According to ML-r2SCAN+rVV10, a (511̄)-oriented surface of zinc rhodium oxide ZnRhO₃ in C2/m, No. 12 has an electron work function of 5.9 eV.